Machine-learning estimates, not calculations

Crystal, Method, Remark, Work of separation [J/m²]
hexagonal ThNi2(0001)/rhombohedral Sr3P2O8(0001) stack, surrogate r²SCAN+rVV10, this method failed a lab check: work of separation, 0.7
Fm-3m HfN(100) on Fm-3m ThN(111), surrogate r²SCAN+rVV10, -, 2.7
cubic Fe(110)/trigonal Ta2N(10-10) stack, surrogate r²SCAN+rVV10, -, 4
C2/m Nb6C5(110) on P-3m1 La2O2S(0001), surrogate r²SCAN+rVV10, this method failed a lab check: work of separation, 1.8
orthorhombic IrGe(011)/hexagonal ZrNi3(10-10) stack, surrogate r²SCAN+rVV10, -, 3.5
hexagonal TaSi2(0001)/orthorhombic BaCu2Se2(001) stack, surrogate r²SCAN+rVV10, this method failed a lab check: work of separation, 2.3
rhombohedral Sb(0001)/cubic PrB6(111) stack, surrogate r²SCAN+rVV10, -, 0.5
cubic NdMg2(111)/hexagonal Ti2GaC(0001) stack, surrogate r²SCAN+rVV10, -, 2.9
cubic Mo(110)/orthorhombic NiB(010) stack, surrogate r²SCAN+rVV10, -, 4.4
orthorhombic Nb5B6(010)/tetragonal ZnSnSb2(100) stack, surrogate r²SCAN+rVV10, this method failed a lab check: work of separation, 2.6
trigonal Co2AlSi2(11-20)/orthorhombic PtGe2(101) stack, surrogate r²SCAN+rVV10, -, 2.4
Fm-3m Rh(111) on Pnma CaH2(100), surrogate r²SCAN+rVV10, this method failed a lab check: work of separation, 2.5